Output of a DFT surrogate for real and hypothetical materials (not simulated directly)

1. BaSr8CdO10 in P4_3: ML-r2SCAN meta-GGA electron effective mass m* 0.45 m_e
2. Cs2WBr2Cl4 in I4/m: ML-r2SCAN+U+rVV10 electron effective mass m* 5.4 m_e
3. Ba4AgAlS6 in P2_1/c: ML-r2SCAN+rVV10 electron effective mass m* 0.84 m_e
4. Mg6PbO8 in Fm-3m: ML-r2SCAN meta-GGA electron effective mass m* 0.42 m_e
5. PbPaUS6 in P-31c: ML-r2SCAN+rVV10 electron effective mass m* 15.7 m_e
6. NH4CoPO4·H2O in Pnma: ML-r2SCAN+U+rVV10 electron effective mass m* 31 m_e
7. Be4Cu2Si3C6 in P1: ML-r2SCAN+rVV10 electron effective mass m* 0.42 m_e
8. Sn16Cl19OMn in Pc: ML-r2SCAN+rVV10 electron effective mass m* 1.63 m_e
9. Pb5ZnGa6S15 in Ama2: ML-r2SCAN+rVV10 electron effective mass m* 1.10 m_e
10. CTeS in P2_1/c: ML-r2SCAN+rVV10, without spin-orbit coupling, over all directions electron effective mass m* 1.04 m_e
11. C4H16I4N2O2Sn in P2_1/c: ML-r2SCAN+rVV10 electron effective mass m* 0.64 m_e
12. C14H10O6Sb in C2/m: ML-r2SCAN+rVV10 electron effective mass m* 4.1 m_e